Surrogate-model predictions

{"compound": "monoclinic HfO₂", "space_group": "P2₁/c", "system": "Mnᵢ-Al_Hf", "method": "ML-hybrid DFT (HSE06)", "pairing energy for Al_Hf[-] + Mnᵢ[+] → (Al_Hf-Mnᵢ)[0] (positive means attraction) [eV]": 1.28}
{"compound": "diamond cubic Si", "space_group": "Fd3̄m", "system": "Oᵢ-Pd_Si", "method": "surrogate hybrid DFT (HSE06)", "remark": "shallow levels aren't counted", "(+/0) charge transition level below the CBM [eV]": 1}